FeIr<sub>2</sub>NbTi<sub>2</sub>Zn<sub>2</sub> in P-4m2, tetragonal
functional: ML-r2SCAN
maximum ρλ over the transport axes: 23 ×10⁻¹⁶ Ω m²

Ba<sub>4</sub>O<sub>9</sub>V<sub>2</sub> in P-3m1, trigonal
functional: ML-HSE06
α<sub>el</sub>: 29 Å³ per formula unit

BiLa<sub>2</sub>Zn in Cmcm, orthorhombic
functional: ML-r2SCAN+rVV10
solar-weighted absorptance of an optically thick sample: 54 %

CoTe<sub>4</sub>V in Cm, monoclinic
functional: ML-r2SCAN+rVV10
elastic modulus c<sub>13</sub>: 21 GPa

C<sub>3</sub>CaLaPtU<sub>2</sub> in Cmcm, orthorhombic
functional: ML-r2SCAN
maximum spin moment within an atomic sphere: 1.0 μB

AlHgS<sub>2</sub> in P-1, triclinic
functional: ML-r2SCAN+rVV10
elastic modulus c<sub>33</sub>: 87 GPa

SeTeTi in P3m1, trigonal
functional: ML-r2SCAN+rVV10
ρλ product along the best axis: 34 ×10⁻¹⁶ Ω m²

O<sub>2</sub>Th in P4/nbm, tetragonal
functional: ML-r2SCAN shifted to the HSE06 gap
Abbe value: 47

AuRh<sub>4</sub>Zn<sub>4</sub> in I4/mmm, tetragonal
functional: ML-r2SCAN
v<sub>t</sub>: 2.5 km/s

Co<sub>2</sub>RhTa<sub>2</sub> in I4/mmm, tetragonal
functional: ML-r2SCAN
imaginary part of the interband dielectric function at 3 eV: 25

RhMg2Cu5 in I4/mmm
functional: ML-r2SCAN
ρλ product along the best axis: 11 ×10⁻¹⁶ Ω m²

GeLiSbTe<sub>3</sub> in P2<sub>1</sub>/m, monoclinic
functional: ML-HSE06
crystal density: 5.5 g/cm3

As<sub>2</sub>BaCa<sub>2</sub>Ge<sub>6</sub>Sb<sub>4</sub> in Pban, orthorhombic, at 300 K
functional: ML-r2SCAN+rVV10
percentage contribution of tunneling to thermal conductivity: 15

Al<sub>2</sub>BiCaGaO<sub>7</sub> in Cmm2, orthorhombic
functional: ML-r2SCAN
E<sub>b</sub> (electron polaron): 174 meV

Zr3PtCu in Cmcm
functional: ML-r2SCAN
unscreened Drude ħω_p: 3.2 eV

BIr<sub>4</sub>La<sub>2</sub>Sb<sub>3</sub> in P-4m2, tetragonal
functional: ML-r2SCAN
CIELAB lightness L*: 72

Hf6Sc9Ir2Pd10Pt3N15 in Pm
functional: ML-r2SCAN
density of states at the Fermi energy including spin-orbit interaction: 0.24 per eV per atom

ClSc2Sn in R-3m
functional: ML-r2SCAN
imaginary part of the interband dielectric function at 1 eV: 18

CuNiRuSr<sub>2</sub> in P4/mmm, tetragonal
functional: ML-r2SCAN
lowest principal unscreened plasma frequency: 2.1 eV

Sr2CaCu2 in P4/mbm
functional: ML-r2SCAN
A^U: 0.4

Cr<sub>2</sub>IrTe<sub>4</sub> in Fd-3m, cubic
functional: ML-r2SCAN+rVV10
magnetization: 0.37 T

CrHfO<sub>6</sub>Ti in P4<sub>2</sub>nm, tetragonal
functional: ML-r2SCAN+U shifted to the HSE06 gap
refractive index n in the crystallographic c direction at λ = 589 nm: 3.0

Mg12Te11MoW2S7 in P3m1
functional: ML-HSE06
predicted SOC-corrected minimum direct gap: 0.9 eV

O<sub>8</sub>TaV<sub>3</sub> in P-42<sub>1</sub>m, tetragonal, at 300 K
functional: ML-r2SCAN+U
thermal diffusivity of the lattice: 2.1 mm²/s

CaGe<sub>2</sub>Pt<sub>5</sub> in Immm, orthorhombic
functional: ML-r2SCAN
luminous transmittance T<sub>lum</sub> for a 10 nm thin film: 22 %

SrCaMnS3 in Pnma
functional: ML-r2SCAN
total magnon bandwidth W<sub>mag</sub>: 30 meV

AsCa<sub>4</sub>Se<sub>3</sub> in Pm-3m, cubic
functional: ML-r2SCAN+rVV10
mean atomic volume: 26 A^3/atom

Ca4CoAgIn2 in R-3m
functional: ML-r2SCAN
longitudinal wave velocity: 3.9 km/s

AuO<sub>4</sub>P in C2/c, monoclinic
functional: ML-r2SCAN
elastic modulus c<sub>11</sub>: 89 GPa

AlFe<sub>3</sub>Hf<sub>2</sub> in P6<sub>3</sub>/mmc, hexagonal
functional: ML-r2SCAN
maximum spin moment within an atomic sphere: 2.2 μB

Cu<sub>2</sub>In<sub>2</sub>IrSe<sub>3</sub> in C2, monoclinic
functional: ML-r2SCAN
vibrational free energy at 1000 K: -466 meV per atom

AlLi<sub>2</sub>Mg<sub>2</sub>Si<sub>6</sub>Zn<sub>8</sub> in P6<sub>3</sub>/mmc, hexagonal
functional: ML-r2SCAN
ρλ product along the best axis: 21 ×10⁻¹⁶ Ω m²